# ML estimates (not first-principles results)

With ML-r2SCAN+U, we obtain for Sr$_4$Zr$_4$O$_{11}$ (Amm2) an elastic constant (C44) of 70.9 GPa. Calculations on a neutral O vacancy in Ba3Zn2O8 (R-3m) (O-rich) with ML-r2SCAN+U yield a change of net moment of -0.01 μB.